Mg$_{0.67}$In$_{0.19}$Zn$_{0.14}$O$_{1.095}$ glass by ML-r2SCAN+rVV10 (remark: a learned potential made the glass) -> formation energy per atom -2.39 eV atom⁻¹
WZrInO$_x$N$_y$ glass (W:Zr:In = 50:43:7, O:N = 77:23) by ML-r2SCAN+rVV10 (remark: a learned potential made the glass) -> formation energy per atom -2.41 eV atom⁻¹
Se$_{91}$Sn$_9$ glass by ML-r2SCAN+rVV10 (remark: a learned potential made the glass) -> formation energy per atom 0.00 eV atom⁻¹
Ga$_6$Se$_{76}$Si$_{18}$ glass by ML-r2SCAN+rVV10 (remark: a learned potential made the glass) -> formation energy per atom -0.27 eV atom⁻¹